Values estimated by a neural network for real and hypothetical materials (not simulated directly).

Crystal; Space group; Theory; Enthalpy of formation [eV per atom]
PtIn32Sb31; Amm2; ML-r²SCAN+rVV10; -0.18